Machine-learning estimates, not calculations

[ML-HSE06] α-quartz SiO2, one Sc atom in place of a host Si atom in the first coordination shell of an empty Si lattice site (remark: shallow levels aren't counted): location of ε(0/-1) above the valence band edge = 2.13 eV
[ML-predicted HSE06] zinc-blende GaAs, Ga vacancy next to an extra, interstitial Fe atom (remark: shallow levels aren't counted): -1/-2 level relative to the VBM = 0.6 eV
[surrogate HSE06] h-BN, nearest-neighbor pair of an extra, interstitial Li atom and a missing B atom (remark: shallow levels aren't counted): transition level for 0/-1 relative to the VBM = 1.45 eV
[surrogate hybrid DFT (HSE06)] zinc-blende silicon carbide, carbon-site boron complexed with silicon-site vanadium (remark: shallow levels aren't counted): (0/-1) level relative to the valence band maximum = 2 eV
[ML-HSE06] monoclinic HfO2, Fe_i interstitial next to an extra, interstitial K atom (remark: shallow levels aren't counted): +2/+1 thermodynamic level (from VBM) = 3.32 eV
[ML-estimated HSE06] rhombohedral LaAlO3, Sr on Al's site next to interstitial H (remark: shallow levels aren't counted): thermodynamic +1/0 level above the valence band = 0.67 eV
[ML-HSE06] anatase TiO2, Na_i defect in the first coordination shell of an extra C atom between lattice sites (remark: shallow levels aren't counted): ε(+5/+3) above the valence band maximum = 2.82 eV
[ML-predicted HSE06] rutile GeO2, As-on-Ge substitution adjacent to the Sn-on-Ge substitution (remark: shallow levels aren't counted): energy of the +1/-1 transition above the valence band top = 3.62 eV
[ML-estimated HSE06] zinc-blende SiGe [F-43m], interstitial H next to interstitial vanadium (V, which isn't a vacancy), an ordered alloy (remark: shallow levels aren't counted): (+/0) level relative to the valence band maximum = 0.54 eV
[surrogate HSE06] bixbyite In2O3, P_O-In_i pair (remark: shallow levels aren't counted): +6/+2 charge-state transition energy above the VBM = 0.87 eV
[ML-predicted HSE06] zircon-type ZrSiO4, complex of an extra Ni atom between lattice sites and Mn at a site normally held by Zr at nearest-neighbour separation (remark: shallow levels aren't counted): -1/-2 level relative to the VBM = 4.79 eV
[estimated HSE06] bulk 2H-WS2, Zr-on-W substitution and the As_W substitutional defect side by side (remark: shallow levels aren't counted): 0/-1 level, VBM-referenced = 0.06 eV
[ML-predicted HSE06] theta-Al2O3, carbon substituting for oxygen next to indium at an aluminum site (remark: shallow levels aren't counted): transition level above valence band (+3/+2) = 1.61 eV
[ML-estimated HSE06] InGaZnO4 [P2/m], O interstitial next to Mn occupying one In site, an ordered alloy (remark: shallow levels aren't counted): 0/-2 level relative to the VBM = 2.87 eV
[ML-HSE06] 2H-MoS2 [P63/mmc], Ti substituting for Mo next to interstitial O (remark: shallow levels aren't counted): -1/-2 level relative to the VBM = 0.77 eV
[ML-HSE06] diamond cubic Si, complex of a F_i interstitial and a Ni atom at an interstitial site (remark: shallow levels aren't counted): (+1/-1) level measured from the valence band maximum = 0.73 eV
[ML-estimated HSE06] hafnon, HfSiO4, Sr substituting for Si in the first coordination shell of P on the O sublattice (remark: shallow levels aren't counted): transition level above valence band (+1/-1) = 3.43 eV
[ML-predicted HSE06] zinc-blende CdTe, Sc_Cd substitutional defect paired with substitutional Mo on the Cd site at nearest-neighbour distance (remark: shallow levels aren't counted): energy of the +2/+1 transition above the valence band top = 0.49 eV
[estimated HSE06] cubic CeO2, Ta on the Ce sublattice with the C-on-O substitution as its nearest neighbour (remark: shallow levels aren't counted): +5/+3 level relative to the VBM = 2.02 eV
[ML-HSE06] β-Ga2O3, complex of a W_Ga substitution and an O interstitial (remark: shallow levels aren't counted): position of the +1/0 level above the VBM = 2.96 eV
[ML-HSE06] bixbyite Sc2O3, Mn_Sc-Ti_Sc pair (remark: shallow levels aren't counted): thermodynamic charge transition level (+3/+2) from the valence band = 0.55 eV
[estimated HSE06] monoclinic ZrO2 [P21/c], substitutional Sn on the Zr sublattice beside substitutional Al on the Zr sublattice (remark: shallow levels aren't counted): -1/-3 charge-state transition energy above the VBM = 4.21 eV
[ML-estimated HSE06] hexagonal La2O3, Cd in place of one La atom paired with a Si atom occupying a La site (remark: shallow levels aren't counted): thermodynamic charge transition level (-2/-4) from the valence band = 4.99 eV
[ML-estimated HSE06] zinc-blende BAs, As_B-Ge_B pair (remark: shallow levels aren't counted): thermodynamic +3/+2 level above the valence band = 0.34 eV
[estimated HSE06] zincite (ZnO), V_O-Fe_i pair (remark: shallow levels aren't counted): transition level above valence band (+2/+1) = 1.54 eV
[ML-predicted HSE06] zinc-blende GaP, Hf-on-Ga substitution directly beside substitutional N on the P site (remark: shallow levels aren't counted): thermodynamic charge transition level (0/-1) from the valence band = 2.06 eV
[ML-estimated HSE06] 2H-WSe2 [P63/mmc], missing Se atom paired with interstitial Cu (remark: shallow levels aren't counted): position of the +1/0 level above the VBM = 0.52 eV
[ML-estimated HSE06] fluorite CaF2, 1NN complex of Sn on the Ca sublattice with the Al-on-Ca substitution (remark: shallow levels aren't counted): -2/-3 thermodynamic level (from VBM) = 9.06 eV
[ML-estimated HSE06] wurtzite AlN, Nb_Al-V_Al complex (remark: shallow levels aren't counted): position of the -2/-3 level above the VBM = 5.34 eV
[ML-HSE06] β-Si3N4, Ag at a site normally held by Si in the first coordination shell of a single Ga atom replacing N (remark: shallow levels aren't counted): thermodynamic charge transition level (+2/+1) from the valence band = 0.88 eV
[ML-estimated HSE06] HfZrO4 [Pc], Li on the Hf sublattice directly beside Al at a site normally held by Hf, an ordered alloy (remark: shallow levels aren't counted): transition level above valence band (0/-1) = 1.33 eV
[ML-estimated HSE06] zinc-blende InP, Cl_P-C_i pair (remark: shallow levels aren't counted): transition level above valence band (+2/+1) = 0.52 eV